## BaMnNb2O6 (space group R-3m)
ML-DFT-PBEsol results
resistivity ρ at 300 K: 76 μΩ·cm

## Ca2MgN6Na4Si2 (space group C2/m)
ML-hybrid DFT (HSE06) results
estimated band gap E_g: 3.26 eV

## junction between In0.9375Ga0.0625P and In0.8125Al0.1875As on InAs0.6875P0.3125(001)
ML-HSE06 + SOC results
remark: this method failed a lab check
conduction band lineup (second layer measured from the first layer): -0.20 eV

## LaPd2SbSi (space group P4/nmm), (112) surface plane
ML-DFT (r2SCAN) results
E_vac − E_F: 3.92 eV

## CNbTi2 (space group P4_2/n), (001) surface plane
ML-DFT (r2SCAN) results
E_vac − E_F: 3.88 eV

## P63/mmc Lu(10-10) on I-4 Cu2ZnGeTe4(001)
ML-r2SCAN+rVV10 with HSE06 band edges results
remark: this method failed a lab check
n-type barrier height: 0.03 eV

## CaKO12Si3Y3 (space group Cm)
ML-r2SCAN, quasi-harmonic to first order results
r²SCAN orientation-averaged coefficient of linear thermal expansion at 300 K: 7.0 ppm/K

## hexagonal TaB2(10-12) on rhombohedral MgAl2Se4(0001)
ML-r2SCAN+rVV10 results
remark: this method failed a lab check
separation work: 0.82 J m⁻²

## film of Pb(001) on HfSiO4(101)
ML-r2SCAN+rVV10 with HSE06 band edges results
n-type barrier height: 3.62 eV

## Nb2O6Sr (space group P2_1/c), titanium atom occupying a niobium lattice site (Ti(Nb))
ML-r2SCAN with HSE06 band edges results
remark: further charges may be stable
(+1/0) defect level above the top of the valence band: 1.16 eV

## R-3m KBiS2(10-14) on P21/c GeS2(001)
ML-r2SCAN+rVV10 results
remark: this method failed a lab check
separation work: 0.23 J m⁻²

## InTa4Te4S4 (space group F-43m)
ML-DFT (r2SCAN) results
E_form: -0.80 eV atom⁻¹

## LuO4Ta (space group C2/c), (010) surface plane
ML-DFT (r2SCAN) results
valence band maximum below the vacuum level: 8.03 eV

## amorphous Sb68Mg21Al11 oxide
ML-r2SCAN with HSE06's shift results
remark: a learned potential made the glass; this method failed a lab check
estimated Tauc-plot optical bandgap: 3.05 eV

## CuC6N6H4O2 homobilayer
ML-r2SCAN+rVV10 results
remark: this method failed a lab check
interfacial work of separation: 0.263 J m⁻²

## L12 CuAu3(111) on top of chalcopyrite AgAlTe2(101)
ML-r2SCAN+rVV10 with HSE06 band edges results
remark: this method failed a lab check
n-type barrier height: 1.18 eV

## CdTe (space group F-43m), bromine atom occupying a tellurium lattice site (Br(Te))
ML-hybrid DFT (HSE06) results
remark: further charges may be stable
(+1/0) defect level above the top of the valence band: 1.57 eV

## Al3GaP4 (space group P-43m), magnesium atom occupying an aluminum lattice site (Mg(Al))
ML-hybrid DFT (HSE06) results
remark: further charges may be stable
(0/-1) defect level above the top of the valence band: 0.09 eV

## Mg4Be3Cd8Se5S10 (space group I-4), Be vacancy, in the growth that favours it most
ML-r2SCAN with HSE06 band edges results
remark: further charges may be stable
defect formation energy at mid-gap: 1.80 eV

## junction between Hg0.5625Zn0.4375S and In0.0625Ga0.9375As0.875P0.125 on GaAs(001)
ML-HSE06 + SOC results
remark: this method failed a lab check
valence band lineup (first layer measured from the second layer): -0.87 eV

## Cs2O4Te (space group I4/mmm), (001) surface plane
ML-r2SCAN+rVV10 results
valence band maximum below the vacuum level: 3.85 eV

## Li7O6Pa (space group P1), (010) surface plane
ML-r2SCAN+rVV10 results
surface formation energy: 0.86 J m⁻²

## junction between Y0.5Bi0.5Al0.75Sc0.25O3 and Ba0.5Pb0.5HfO3 on GdScO3(001)
an ML model of a dielectric-dependent hybrid + SOC results
remark: this method failed a lab check
conduction band lineup (second layer measured from the first layer): -0.46 eV

## Al3PtTi2 (space group P6_3/mmc)
ML-DFT (r2SCAN) results
plasma energy: 2.64 eV

## AgBiMg (space group F-43m), (100) surface plane
ML-r2SCAN+rVV10 results
E_vac − E_F: 4.15 eV

## F6InP (space group R-3m)
ML-DFT (r2SCAN) results
bulk modulus: 20.0 GPa

## Ti10ZnSb5 (space group R3c)
ML-DFT (r2SCAN) results
estimated band gap E_g: 0.00 eV

## F6Na4Ni (space group R-3c), (10-14) surface plane, from the bulk band edges
ML-r2SCAN+U results
valence band maximum below the vacuum level: 6.21 eV

## IrNbRh2 (space group P4/mmm)
ML-DFT (r2SCAN) results
E_form: -0.62 eV atom⁻¹

## junction between MgS and In0.25Al0.75As0.75Sb0.25 on InP(001)
ML-HSE06 + SOC results
remark: this method failed a lab check
conduction band lineup (second layer measured from the first layer): -0.12 eV

## YAg2BiTe4 (space group P2/m)
ML-DFT (r2SCAN) results
average electron effective mass: 0.246 m_e

## ZnCd2Ni3Te6 (space group P21), at 300 K
ML-r2SCAN+rVV10 results
monoisotopic lattice thermal conductivity: 2.44 W/(m·K)